Surrogate-model predictions

1. In4Sn3O12(001) on a Hf2N2S(0001) substrate: ML-estimated r2SCAN+rVV10 work of separation 1.76 J/m²
2. SrSb2O6(10-12) on a CaTiO3(010) substrate: ML-estimated r2SCAN+rVV10 work of separation 1.38 J/m²
3. Cu(100) on a BiOCl(001) substrate: ML-estimated r2SCAN+rVV10 (remark: this method failed a lab check: work of separation) work of separation 0.5 J/m²
4. Fm-3m TiC(100) on P213 CoSi(100): ML-estimated r2SCAN+rVV10 work of separation 3.4 J/m²